A fitted model's guesses (not first-principles results):

## Zr2NiPt6B (R-3m)
ML-r2SCAN results
longitudinal sound velocity: 4.54 km/s

## ScCoS (Pnma)
ML-r2SCAN results
longitudinal sound velocity: 7.04 km/s

## tritin tetraoxide (No. 166)
ML-r²SCAN+rVV10 results
longitudinal sound velocity: 3.49 km/s

## Mg4 Zr5 (No. 139)
ML-r2SCAN results
longitudinal sound velocity: 4.97 km/s